Estimates, from a fitted model

For each compound: ML-estimated transverse sound velocity [km/s]; ML-estimated melting point [kelvin]; ML-estimated volume per atom [Å³/atom]; ML-estimated thermal conductivity [W/(m K)]; ML-estimated Debye temperature [kelvin]
Ni4Sb7.39Sn4.61 2.37 937 22.9 23.4 250
Be0.96Ni0.04 7.0 1641 8.26 76 1118